Estimates for ideal, clean interfaces

Calculations on the Na(111)/ThSe(100) interface with ML-estimated r2SCAN+rVV10 yield a work of separation (WoS) of 0.37 J/m^2.

With ML-estimated r2SCAN+rVV10, we obtain for the PdGe(101)/Th(100) interface a work of separation (WoS) of 2.9 J/m^2.

With ML-estimated r2SCAN+rVV10, we obtain for Tl(0001) in contact with rutile-structured TiO2(101) (remark: this method failed a lab check: a work of adhesion's change between two substrates) an interfacial cleavage energy of 0.56 J/m^2.

Calculations on P6/mmm BaAg5(11-21) on Fd-3m Ti2C(111) with ML-estimated r2SCAN+rVV10 yield a work of separation (WoS) of 2.69 J/m^2.

With ML-estimated r2SCAN+rVV10, we obtain for P63mc AlN(10-10) on Fm-3m Tl2PtCl6(100) a work of separation (WoS) of 0.55 J/m^2.

With ML-estimated r2SCAN+rVV10, we obtain for the Nb2C(100)/LiTa3O8(110) interface (remark: this method failed a lab check: work of separation) a work of separation (WoS) of 1.71 J/m^2.

With ML-estimated r2SCAN+rVV10, we obtain for the V3B4(001)/ScF3(110) interface (remark: this method failed a lab check: work of separation) a work of separation (WoS) of 1.05 J/m^2.

With ML-estimated r2SCAN+rVV10, we obtain for Pnma NiSi(111) on P63/mmc CuScO2(10-10) (remark: this method failed a lab check: work of separation) a work of separation (WoS) of 1.44 J/m^2.

With ML-estimated r2SCAN+rVV10, we obtain for the In(001)/TiNb3O6(10-11) interface (remark: this method failed a lab check: work of separation) a work of separation (WoS) of 0.65 J/m^2.

Calculations on the AlO2H(100)/La2Si2O7(001) interface with ML-estimated r2SCAN+rVV10 yield a work of separation (WoS) of 0.93 J/m^2.

Calculations on the SrSb2O6(11-20)/BaCO3(001) interface with ML-estimated r2SCAN+rVV10 yield a work of separation (WoS) of 0.55 J/m^2.

Calculations on CoAl(110) on Ga2O3(0001) (corundum structure) with ML-estimated r2SCAN+rVV10 (remark: this method failed a lab check: a work of adhesion's change between two substrates) yield an interfacial cleavage energy of 1.34 J/m^2.

Calculations on the Co2AlSi2(0001)/ErAs(100) interface with ML-estimated r2SCAN+rVV10 yield a work of separation (WoS) of 1.48 J/m^2.

With ML-estimated r2SCAN+rVV10, we obtain for the ScAl3(111)/TlBr(110) interface (remark: this method failed a lab check: work of separation) a work of separation (WoS) of 0.65 J/m^2.

Calculations on Pm-3m BaMoO3(100) on Im-3m Fe(100) with ML-estimated r2SCAN+rVV10 yield a work of separation (WoS) of 4 J/m^2.

With ML-estimated r2SCAN+rVV10, we obtain for the RhSi(100)/HgCdTe2(100) [zincblende (110)] interface (remark: this method failed a lab check: work of separation) a work of separation (WoS) of 0.91 J/m^2.

Calculations on Fm-3m KCl(100) on Pnma PbBr2(100) with ML-estimated r2SCAN+rVV10 yield a work of separation (WoS) of 0.18 J/m^2.

Calculations on Ti(0001) in contact with TiO2-ended SrTiO3(001) with ML-estimated r2SCAN+rVV10 (remark: this method failed a lab check: a work of adhesion's change between two substrates) yield an interfacial cleavage energy of 3.26 J/m^2.

With ML-estimated r2SCAN+rVV10, we obtain for R-3c InF3(0001) on R-3m Sr3V2O8(0001) a work of separation (WoS) of 0.63 J/m^2.

With ML-estimated r2SCAN+rVV10, we obtain for the TaSe3(10-1)/LaYO3(110) interface (remark: this method failed a lab check: work of separation) a work of separation (WoS) of 0.42 J/m^2.

Calculations on the CuAl2(101)/CrB(111) interface with ML-estimated r2SCAN+rVV10 yield a work of separation (WoS) of 3.07 J/m^2.

With ML-estimated r2SCAN+rVV10, we obtain for the TaSi2(10-11)/LaH2(111) interface a work of separation (WoS) of 2.15 J/m^2.

With ML-estimated r2SCAN+rVV10, we obtain for the BaSnO3(110)/ZnSnP2(101) interface a work of separation (WoS) of 1.33 J/m^2.

Calculations on Fd-3m NdPt2(111) on P-3m1 CaZn2As2(0001) with ML-estimated r2SCAN+rVV10 (remark: this method failed a lab check: work of separation) yield a work of separation (WoS) of 2 J/m^2.

Calculations on the BaWO4(001)/KCl(100) interface with ML-estimated r2SCAN+rVV10 yield a work of separation (WoS) of 0.31 J/m^2.

Calculations on Fm-3m Ag(100) on P6/mmm TiB2(10-12) with ML-estimated r2SCAN+rVV10 yield a work of separation (WoS) of 2.37 J/m^2.

With ML-estimated r2SCAN+rVV10, we obtain for the CrB4(001)/Ag(110) interface a work of separation (WoS) of 2.19 J/m^2.

Calculations on the LaMg3(110)/TiSb2(101) interface with ML-estimated r2SCAN+rVV10 yield a work of separation (WoS) of 1.84 J/m^2.

Calculations on Rh(111) on Ta-ended TaN(10−12) (tungsten carbide structure) with ML-estimated r2SCAN+rVV10 (remark: this method has passed no lab check, and failed one on pairs that react) yield an interfacial cleavage energy of 5.22 J/m^2.

Calculations on the RuO2(101)/NdAlO3(10-11) interface with ML-estimated r2SCAN+rVV10 (remark: this method failed a lab check: work of separation) yield a work of separation (WoS) of 1.39 J/m^2.

With ML-estimated r2SCAN+rVV10, we obtain for P2/c ScNbO4(110) on Pnma GdGaO3(100) a work of separation (WoS) of 2.32 J/m^2.

With ML-estimated r2SCAN+rVV10, we obtain for the BiAlO3(11-20)/SrTiO3(110) interface a work of separation (WoS) of 2.99 J/m^2.